{"formula": "Ca3CoFe8O16", "sg": "P-4m2", "case": "at 300 K", "xc": "ML-r2SCAN+U", "lattice thermal conductivity κ_pure of isotopically pure material [W/(m K)]": 10}